Estimated by a model fitted to DFT

film of Ga(010) on rock salt-type VC(110) | ML-r2SCAN+rVV10 (remark: this method has passed no lab check, and failed one on pairs that react) | work of interfacial separation per unit area 2.97 J/m2
P21/c MoO2(100) on P-3m1 Ta2C(0001) | ML-r2SCAN+rVV10 | interface separation energy 3.79 J/m2
Ag₃AsS₄(010) [Pmn2₁] covered by RhTe(10-11) [P6₃/mmc] | ML-r2SCAN+rVV10 (remark: this method failed a lab check: work of separation) | interface separation energy 1.28 J/m2
Pbca ZnAs(010) on P-3m1 BaMg2Sb2(10-11) | ML-r2SCAN+rVV10 | interface separation energy 0.83 J/m2
Fm-3m Ca(111) on P-6m2 LiPd(10-10) | ML-r2SCAN+rVV10 | interface separation energy 2.62 J/m2
KAuO₂(010) [Pmmm] covered by TbAs(100) [Fm-3m] | ML-r2SCAN+rVV10 (remark: this method failed a lab check: work of separation) | interface separation energy 0.32 J/m2
film of Ir(001) on matlockite-type BiOCl(001) | ML-r2SCAN+rVV10 (remark: this method failed a lab check: a work of adhesion's change between two substrates) | work of interfacial separation per unit area 0.63 J/m2
ZnGeP₂(101) [I-42d] covered by NbIr(100) [P4/mmm] | ML-r2SCAN+rVV10 (remark: this method failed a lab check: work of separation) | interface separation energy 3.33 J/m2
Fm-3m Ag(100) on Pm-3m TmMg(110) | ML-r2SCAN+rVV10 | interface separation energy 2.36 J/m2
SrHfO₃(001) [Pnma] covered by LaGaO₃(100) [Pnma] | ML-r2SCAN+rVV10 | interface separation energy 3.08 J/m2
film of Co(0001) on orthorhombic perovskite-type LaScO₃(010) | ML-r2SCAN+rVV10 (remark: this method failed a lab check: a work of adhesion's change between two substrates) | work of interfacial separation per unit area 1.29 J/m2
Pt(111) [Fm-3m] covered by NbIr(110) [P4/mmm] | ML-r2SCAN+rVV10 | interface separation energy 5.36 J/m2